Surrogate-model predictions

ML-predicted r2SCAN+rVV10 gives AgSbF6 (100) with a ZrSiS (001) overlayer (remark: this method failed a lab check: work of separation) a work per unit area to separate the interface into two free surfaces of 0.55 J/m2.

ML-predicted r2SCAN+rVV10 gives Ni3P (110) with an AlB2 (10-12) overlayer a work per unit area to separate the interface into two free surfaces of 2.77 J/m2.

ML-predicted r2SCAN+rVV10 gives KErS2 (10-14) with a K2Te (110) overlayer a work per unit area to separate the interface into two free surfaces of 0.37 J/m2.

ML-predicted r2SCAN+rVV10 gives Pm-3m YbHg(110) on Imma BaPbO3(001) (remark: this method failed a lab check: work of separation) a work per unit area to separate the interface into two free surfaces of 3.79 J/m2.

ML-predicted r2SCAN+rVV10 predicts that RbBr (110) with an As2Se3 (010) overlayer has a work per unit area to separate the interface into two free surfaces of 0.23 J/m2.

ML-predicted r2SCAN+rVV10 predicts that RbCl (110) with a CuS (0001) overlayer (remark: this method failed a lab check: work of separation) has a work per unit area to separate the interface into two free surfaces of 0.43 J/m2.

ML-predicted r2SCAN+rVV10 predicts that CuGaS2 (110) with a HfC (100) overlayer (remark: this method failed a lab check: work of separation) has a work per unit area to separate the interface into two free surfaces of 0.91 J/m2.

ML-predicted r2SCAN+rVV10 gives Pm-3m TiRu(110) on P41212 SiO2(100) (remark: this method failed a lab check: work of separation) a work per unit area to separate the interface into two free surfaces of 2.81 J/m2.

ML-predicted r2SCAN+rVV10 predicts that Dy (10-10) with an ErAs (100) overlayer has a work per unit area to separate the interface into two free surfaces of 1.75 J/m2.

ML-predicted r2SCAN+rVV10 predicts that ErSb (100) with a WSi2 (001) overlayer has a work per unit area to separate the interface into two free surfaces of 1.68 J/m2.

ML-predicted r2SCAN+rVV10 predicts that CaMg2N2 (0001) with a Fe3O4 (100) overlayer (remark: this method failed a lab check: work of separation) has a work per unit area to separate the interface into two free surfaces of 1.88 J/m2.

ML-predicted r2SCAN+rVV10 gives AgLaOS (102) with a Na (110) overlayer (remark: this method failed a lab check: work of separation) a work per unit area to separate the interface into two free surfaces of 0.66 J/m2.

ML-predicted r2SCAN+rVV10 gives Cu2ZnSiTe4 (001) with a PdSe2 (001) overlayer a work per unit area to separate the interface into two free surfaces of 0.56 J/m2.

ML-predicted r2SCAN+rVV10 predicts that PbTi3O7 (100) with a Pd (110) overlayer (remark: this method failed a lab check: work of separation) has a work per unit area to separate the interface into two free surfaces of 1.14 J/m2.

ML-predicted r2SCAN+rVV10 gives Pt2Si (100) with a Ta2Si (101) overlayer a work per unit area to separate the interface into two free surfaces of 4.01 J/m2.

ML-predicted r2SCAN+rVV10 gives NiS (11-20) with an In (101) overlayer a work per unit area to separate the interface into two free surfaces of 1.19 J/m2.